Estimates, from a fitted model

For each compound: ML-estimated optical dielectric constant; ML-estimated melting point [kelvin]; ML-estimated E_g [eV]; ML-estimated highest phonon frequency ω_max [meV]; ML-estimated thermal conductivity k [W/(m K)]
K₃Ti₃Te₁₁: 11.1 946 0.48 33.4 1.3
Cu₀.₇₅Ba₀.₂₅As₂H₄O₄: 3.03 643 2.9 283 1.5